{"formula": "Ba3ZnSi2S8", "sg": "P-3", "case": "(10-13) surface", "xc": "ML-r2SCAN meta-GGA", "ionization energy [eV]": 5.3}
{"formula": "Zn3O2S(11-20)", "sg": "P61", "xc": "ML-r2SCAN+rVV10", "ionization energy [eV]": 6.3}